| Formula | Functional | Remark | Work of separation per unit area [J/m2] |
|---|---|---|---|
| P-6m2 MoC(11-20) on P42/n Ag4SiO4(111) | ML-r2SCAN+rVV10 | this method failed a lab check | 2.9 |
| calcium fluoride (110) (Fm-3m) on top of strontium pyroniobate (010) (Cmc21) | ML-r2SCAN+rVV10 | this method failed a lab check | 0.9 |
| yttrium disilicide (10-11) (P6/mmm) on top of indium phosphide (100) (F-43m) | ML-r2SCAN+rVV10 | this method failed a lab check | 1.4 |
| zinc selenide (100) (F-43m) on top of indium phosphide (110) (F-43m) | ML-r2SCAN+rVV10 | this method failed a lab check | 1.0 |
| Mo2GaC(0001) (P63/mmc) on top of LaCd(100) (Pm-3m) | ML-r2SCAN+rVV10 | this method failed a lab check | 3.3 |
| P63/mmc C(0001) on P-4m2 Si3Ge(112) [diamond structure (110)] | ML-r2SCAN+rVV10 | this method failed a lab check | 0.3 |
| lead sulfide (110) (Fm-3m) on top of praseodymium oxyiodide (001) (P4/nmm) | ML-r2SCAN+rVV10 | this method failed a lab check | 0.3 |
| ditantalum boride (211) (I4/mcm) on top of hafnium oxide (10-1) (P21/c) | ML-r2SCAN+rVV10 | this method failed a lab check | 2.2 |
| P-3m1 CaMg2Bi2(0001) on P4/nmm BiOF(001) | ML-r2SCAN+rVV10 | this method failed a lab check | 0.7 |
| tin selenide (010) (Cmcm) on top of manganese phosphorus trisulfide (001) (C2/m) | ML-r2SCAN+rVV10 | this method failed a lab check | 0.3 |
| lithium nitride (10-10) (P6/mmm) on top of MgPd(100) (Pm-3m), coincidence cell 3 | ML-r2SCAN+rVV10 | this method failed a lab check | 1.8 |
| Pnma NiSi(001) on C2/m As2Te3(100) | ML-r2SCAN+rVV10 | this method failed a lab check | 1.0 |
| niobium nitride (100) (Fm-3m) on top of zinc monoarsenide (001) (Pbca) | ML-r2SCAN+rVV10 | this method failed a lab check | 1.0 |
| Sb2Te(0001) (P-3m1) on top of Mo3Ga(100) (Pm-3n), coincidence cell 3 | ML-r2SCAN+rVV10 | this method failed a lab check | 2.3 |
| cesium hexachloroplumbate(IV) (110) (Fm-3m) on top of zinc pyrovanadate (021) (C2/m) | ML-r2SCAN+rVV10 | this method failed a lab check | 0.4 |
| bismuth ferrite (11-20) (R3c) on top of Pd20Te7(01-12) (R-3) | ML-r2SCAN+rVV10 | this method failed a lab check | 1.3 |